# Neural-network predictions for possibly hypothetical materials (not simulated directly)

According to ML-r²SCAN, the ZrCu5/AlGaN2(000-1) interface has an interfacial energy γ of 0.67 J m⁻².
According to ML-r²SCAN, LaH2 on AlGaAs2(110) has an interfacial energy γ of -0.54 J m⁻².
At the ML-r²SCAN level, the Yb3Ge5/3C-SiC(001) interface shows an interfacial energy γ of 1.95 J m⁻².
According to ML-r²SCAN, the TaIr/F-terminated diamond(001) interface has an interfacial energy γ of -1.30 J m⁻².
According to ML-r²SCAN, the YC2/GaN(000-1) interface has an interfacial energy γ of 0.72 J m⁻².
According to ML-r²SCAN, ZrBi on ZnO(0001) has an interfacial energy γ of -2.68 J m⁻².
According to ML-r²SCAN, the Cr3Ga/AlAs(110) interface has an interfacial energy γ of 1.78 J m⁻².
According to ML-r²SCAN, the YRh/InGaP2(001) interface has an interfacial energy γ of -0.68 J m⁻².
At the ML-r²SCAN level, the VCoSi/Si(111) interface, with interfacial Al shows an interfacial energy γ of 1.20 J m⁻².
According to ML-r²SCAN, Pt3Pb on β-Ga2O3(001) has an interfacial energy γ of 1.29 J m⁻².
At the ML-r²SCAN level, PtSi on GaN(000-1) shows an interfacial energy γ of 1.09 J m⁻².
At the ML-r²SCAN level, the LaH2/Ge(110) interface shows an interfacial energy γ of -0.21 J m⁻².
At the ML-r²SCAN level, the MoAl5/BAs(110) interface shows an interfacial energy γ of 1.31 J m⁻².
At the ML-r²SCAN level, the CaBi2/BeTe(110) interface shows an interfacial energy γ of -0.52 J m⁻².
At the ML-r²SCAN level, the Er2Pt/GaSb(110) interface shows an interfacial energy γ of -0.43 J m⁻².
At the ML-r²SCAN level, the Lu/InGaAs2(001) interface shows an interfacial energy γ of -3.22 J m⁻².
At the ML-r²SCAN level, Ta3Sn on AlP(110) shows an interfacial energy γ of 0.91 J m⁻².
According to ML-r²SCAN, the Lu/H-terminated diamond(001) interface has an interfacial energy γ of 1.27 J m⁻².
At the ML-r²SCAN level, the C49-TiSi2/AlGaN2(0001) interface shows an interfacial energy γ of 0.76 J m⁻².
According to ML-r²SCAN, the SrSi/ZnO(0001) interface has an interfacial energy γ of -2.70 J m⁻².
At the ML-r²SCAN level, the ZrAg/BP(001) interface shows an interfacial energy γ of 0.19 J m⁻².
According to ML-r²SCAN, Yb3Ge5 on InGaAs2(001) has an interfacial energy γ of 0.14 J m⁻².
According to ML-r²SCAN, the Ti3SiC2/Ga2AsSb(001) interface has an interfacial energy γ of -0.67 J m⁻².
At the ML-r²SCAN level, Sc3CoC4 on Si(111), with segregated Se shows an interfacial energy γ of -0.02 J m⁻².